# Properties predicted by machine learning for known or invented materials

| Formula | Symmetry | Method | Density of states at the Fermi level [per eV per atom] |
|---|---|---|---|
| MgFeRuS2 | I-4m2 | ML-r2SCAN meta-GGA | 0.363 |
| FePdIn2 | P4/mmm | ML-r2SCAN meta-GGA | 0.384 |
| URhSi3 | I4mm | ML-r2SCAN meta-GGA | 0.421 |
| Ir6S2B8IBi2 | P-1 | ML-r2SCAN meta-GGA | 0.186 |
| Ca3AgAu2 | Immm | ML-r2SCAN meta-GGA | 0.61 |
| Th2CF2 | P-3m1 | ML-r2SCAN meta-GGA | 0.363 |
| Pd3Cu2Al9 | Immm | ML-r2SCAN meta-GGA | 0.228 |
| Hf6In2N | P-3m1 | ML-r2SCAN meta-GGA | 0.64 |
| Ca3ZrSn8Sb2 | Amm2 | ML-r2SCAN meta-GGA | 0.414 |
| Zr5CuZn3 | P-3m1 | ML-r2SCAN meta-GGA | 0.71 |
| Ti2Ga6Ag2Pd17 | P4_2/mmc | ML-r2SCAN meta-GGA | 0.328 |
| Y3Al11B4 | P6/mmm | ML-r2SCAN meta-GGA | 0.297 |
| Hf6RuZn2 | P-62m | ML-r2SCAN meta-GGA | 1.06 |
| FeCuNiGe4Ir | P-1 | ML-r2SCAN meta-GGA | 0.267 |
| Cr4PtAl5 | P4/m | ML-r2SCAN meta-GGA | 0.379 |
| Rh15OsSi16 | Pmm2 | ML-r2SCAN meta-GGA | 0.194 |